Output of a DFT surrogate for materials that may not exist (not simulated directly):

[ML-r2SCAN] Sr2Mg12Ag5 (space group R-3m): colour CIELAB (L*) = 88.9
[ML-r2SCAN] Sc9Ni4B4C7 (space group P4/nmm): colour CIELAB (L*) = 72.8
[ML-r2SCAN] CuRhIrSe4 (space group Imma): colour CIELAB (L*) = 70.3
[ML-r2SCAN] InSn2Au18N6 (space group P-6m2): colour CIELAB (L*) = 74.9